We used a machine-learned model to estimate what the named method would give for every value below; these are not calculations or measurements. Some random noise has been added.

The estimated r2SCAN value of the dopant segregation energy for a single Al interstitial at the interface between YPb₂ and Si(111) (remark: an idealized interface) is -2.18 eV.
Turning to interstitial Mo in the interfacial region of LaRh₂/SiGe(100) (remark: an idealized interface), the estimated r2SCAN minimum segregation energy (interface minus semiconductor interior, at the most favourable site) amounts to about -1.8 eV.
According to estimated r2SCAN, the segregation energy for Ti (hcp) on Ge(100) with Mg at a site normally held by Ge at the interface (remark: an idealized interface) equals -1.92 eV.
Method: estimated r2SCAN; property: segregation energy (final minus initial energy as the dopant leaves the semiconductor interior for the best interface site); structure: one Al atom in an interstitial position at the buried interface of a-Ta₀.₆Si₀.₄O₂.₃-covered Si(100) (remark: an idealized interface; a learned potential made the glass); value: -3.0 eV.
The estimated r2SCAN dopant segregation energy (positive if the dopant prefers the semiconductor interior to every interface site) for one Ni atom in an interstitial position at the interface between HfRh and Si(100) (remark: an idealized interface) is about -1.36 eV.
When the Cu interstitial in the interfacial region of V₂C/Si(100) (remark: an idealized interface) is treated with estimated r2SCAN, the dopant segregation energy (positive if the dopant prefers the semiconductor interior to every interface site) is -1.6 eV.
In the case of Al on the Si sublattice located at the Si(110)/V₃Si boundary (remark: an idealized interface), the interface segregation energy from estimated r2SCAN is -1.15 eV.
In the case of the Cu interstitial where CoSi₂ meets Si(111) (remark: an idealized interface), the interface segregation energy (referenced to the dopant inside the semiconductor, negative if the best interface site attracts it) from estimated r2SCAN is -0.5 eV.
Estimated r2SCAN puts the interface segregation energy for one Pd atom in an interstitial position placed at the RhGe (MnP type)-on-Si(100) interface (remark: an idealized interface) at -1.4 eV.
Next is an interface between VGe₂ and Si(111) containing the Pt_i defect (remark: an idealized interface), where estimated r2SCAN puts the segregation energy (minimum dopant energy over interface sites minus its energy within the semiconductor) at -2.4 eV.
[estimated r2SCAN] The minimum segregation energy (interface minus semiconductor interior, at the most favourable site) for a single Se atom replacing Si at the Zn/Si(111) interface (remark: an idealized interface) is -2.0 eV.
The estimated r2SCAN solute segregation energy (energy with the dopant at its preferred interface site less that with it in the semiconductor) for one Ru atom in an interstitial position placed at the Mo₃Ge (A15)-on-Ge(110) interface (remark: an idealized interface) is -2.5 eV.
Result for F at an interstitial site at the interface between YRh₂ (relaxed from COD 1537870) and SiGe(100) (remark: an idealized interface), estimated r2SCAN level, interfacial dopant segregation energy: -2.28 eV.
As for an extra Hf atom between lattice sites at the interface of a-Al₂Hf₂O₇ on Si(100) (remark: an idealized interface; a learned potential made the glass), the segregation energy per dopant atom with estimated r2SCAN comes out at -1.92 eV.
Our estimated r2SCAN estimate of the minimum segregation energy (interface minus semiconductor interior, at the most favourable site) for the Mg_Si substitutional defect at the boundary between Si(100) and a film of a-Ta₀.₇Ga₀.₃O₂.₂ (remark: an idealized interface; a learned potential made the glass) is about -2.95 eV.
When Mg on the Si sublattice at the plane of contact between ZrAg and Si(100) (remark: an idealized interface) is treated with estimated r2SCAN, the dopant segregation energy is about -3.73 eV.
